Estimated by a model fitted to DFT

[estimated r²SCAN+rVV10] YGe3(001) on a LaOCl(001) substrate (remark: this method failed a lab check: work of separation): W_sep = 0.39 J/m²
[estimated r²SCAN+rVV10] NbRu(110) on a ZnAl2Se4(100) substrate (remark: this method failed a lab check: work of separation): W_sep = 1.87 J/m²